Rough figures, taken from calculations and perturbed at random.

The approximate HSE06 prediction for the E_b (isolated defects minus complex) for Nb(Zr)• + Y(Zr)′ → (Nb(Zr)–Y(Zr))× of substitutional niobium on the zirconium site next to substitutional yttrium on the zirconium site in monoclinic ZrO2 is 0.06 eV.
Evaluating the E_b (isolated defects minus complex) for In(Ga)× + Li(Ga)• → (In(Ga)–Li(Ga))• for In on Ga's site next to Li on Ga's site in β-Ga2O3 (C2/m) (remark: the host may rearrange around In_Ga–Li_Ga(+1)) with approximate HSE06 gives about -0.12 eV.
For substitutional beryllium on the gallium site next to substitutional zirconium on the gallium site in β-Ga2O3 (C2/m), the approximate PBE0 E_b (isolated defects minus complex) for Be(Ga)′ + Zr(Ga)• → (Be(Ga)–Zr(Ga))× is about 0.55 eV.
For a system consisting of substitutional silicon on the germanium site next to substitutional yttrium on the germanium site in α-quartz GeO2 (remark: Si_Ge–Y_Ge can rearrange into a lower defect; Y_Ge can rearrange into a lower defect), the approximate r²SCAN E_b (isolated defects minus complex) for Si(Ge)× + Y(Ge)′ → (Si(Ge)–Y(Ge))′ is about 0.09 eV.
Density functional theory with approximate HSE06 puts the E_b (isolated defects minus complex) for Ta(Hf)′ + V(Hf)′′′′ → (Ta(Hf)–V(Hf))′′′′′ for substitutional tantalum on the hafnium site next to a hafnium monovacancy in monoclinic HfZrO4 (Pc, atomically ordered alloy) (remark: Ta_Hf–v_Hf(-5) may not be converged; v_Hf can rearrange into a lower defect) at 0.2 eV.
